NiGa₃Si₃ [C2/m] / ML-r²SCAN / plasma energy ħω_p: 4.64 eV